Neural-network predictions (not first-principles results)

When the TiAl-ended Ti3AlN (111)–Al (111) interface is calculated with ML-r²SCAN+rVV10 (remark: this method failed a lab check), the interface separation energy is 3.5 J/m^2.